A fitted model's guesses for known or invented materials (not calculations)

Within ML-r2SCAN, Cs₂TlF₅ [C2/m] is found to have an electron band mass of 0.88 m₀.

Within ML-r2SCAN, Na₂Ge₃P₃ [C2/m] is found to have an electron band mass of 0.55 m₀.

AlIrSnS₄ [Imma] was studied in ML-r2SCAN, where its electron band mass equals 0.50 m₀.

Li₂MoTe₃ [Pc] was studied in ML-r2SCAN, where its electron band mass equals 1.44 m₀.

Ba₃SrTe₄ [Cmmm] was studied in ML-r²SCAN+rVV10, where its electron band mass equals 0.38 m₀.

AlCrUO₆ [P-31c] was studied in ML-r²SCAN+U, where its electron band mass equals 15.7 m₀.

YAgHg₂Te₄ [R3m] was studied in ML-HSE06 with spin-orbit coupling where it matters, over all directions, where its electron band mass equals 0.110 m₀.

Within ML-r²SCAN+rVV10, AgCuIn₂Te₂Se₂ [C2] is found to have an electron band mass of 0.064 m₀.

Within ML-r2SCAN, CdPtScS3 [P-1] is found to have an electron band mass of 1.13 m₀.

Within ML-r²SCAN+rVV10, TlIn3Te3 [Pnnm] is found to have an electron band mass of 0.227 m₀.

Within ML-r²SCAN+U, Cu₆GePb₂O₁₂ [P31c] is found to have an electron band mass of 0.79 m₀.

Within ML-r2SCAN, Rb7NpBe14P7H17 [Cmcm] is found to have an electron band mass of 1.62 m₀.

C10H8CdGaBr3O2 [P-1] was studied in ML-r²SCAN+rVV10, where its electron band mass equals 4.5 m₀.

Within ML-r2SCAN, Rb₂Y₃Te₄Se₃O₂₅ [R3] is found to have an electron band mass of 5.2 m₀.

Within ML-r²SCAN+rVV10, Ge₁₇H₁₅NO₄ [P1] is found to have an electron band mass of 0.94 m₀.

Tl₂TcI₂Br₄ [C2/m] was studied in ML-r²SCAN+rVV10, where its electron band mass equals 1.77 m₀.

Within ML-r2SCAN, Na4Mg2H14IrRh [P-1] is found to have an electron band mass of 0.74 m₀.

K₂Zr₃Bi₄N₂O₁₁ [P4/ncc] was studied in ML-r2SCAN, where its electron band mass equals 0.59 m₀.

Within ML-r²SCAN+rVV10, MgTlCu₂BiCl₈ [R3m] is found to have an electron band mass of 0.91 m₀.

Within ML-r²SCAN+U, Mg₂Cr₃O₈ [P2₁3] is found to have an electron band mass of 7.1 m₀.

Within ML-r²SCAN+rVV10, Li₃Y₆HfBi₉Se₂₆ [I4₁md] is found to have an electron band mass of 0.29 m₀.

HgZr(SbO₄)₂ [C2/m] was studied in ML-r2SCAN, where its electron band mass equals 0.38 m₀.

CaHg₃As₆O₁₈Br₂ [P1] was studied in ML-r²SCAN+rVV10, where its electron band mass equals 0.40 m₀.

Within ML-r²SCAN+rVV10, Si₁₀H₈AgN₃O₂ [P2/c] is found to have an electron band mass of 1.22 m₀.